Approximate values from a learned model.

With ML-r²SCAN+rVV10, we obtain for a (001) slab of In$_{2}$AlAs$_{3}$ in I-4m2 a mean in-plane tensile surface stress of 0.17 N/m.

With ML-r²SCAN+rVV10, we obtain for Y$_{6}$GaTe$_{3}$Se$_{2}$ in C2/m a daylight transmittance of a 10 nm film of 52.8 %.